Surrogate-model predictions

ML-r²SCAN+rVV10 run on P63/mmc NiSb (0001)/I-42d AgGaSe2 (110) junction (remark: this method failed a lab check: work of separation) finished: work of separation W_sep = 1.8 J/m²
ML-r²SCAN+rVV10 run on P6/mmm La10Si8O3 (10-10)/Pm-3m HfIr3 (111) junction finished: work of separation W_sep = 3.5 J/m²
ML-r²SCAN+rVV10 run on cubic perovskite-structured KMgF3 (110) covered by Ir (001) (remark: this method failed a lab check: a work of adhesion's change between two substrates) finished: work of separation W_sep = 0.7 J/m²
ML-r²SCAN+rVV10 run on P6/mmm LaZn5 (0001)/Pbcn W2C (010) junction finished: work of separation W_sep = 3.5 J/m²
ML-r²SCAN+rVV10 run on Si-terminated 312 MAX-structured Ti3SiC2 (0001) covered by Rh (001) (remark: this method has passed no lab check, and failed one on pairs that react) finished: work of separation W_sep = 6.1 J/m²
ML-r²SCAN+rVV10 run on Fm-3m ZrC (100)/P21/m TaS3 (10-2) junction finished: work of separation W_sep = 1 J/m²
ML-r²SCAN+rVV10 run on Cmcm BaPd (010)/P3121 Te (10-10) junction (remark: this method failed a lab check: work of separation) finished: work of separation W_sep = 1.8 J/m²
ML-r²SCAN+rVV10 run on Fm-3m Rb2SnCl6 (110)/Pm-3m BaSnO3 (110) junction finished: work of separation W_sep = 0.4 J/m²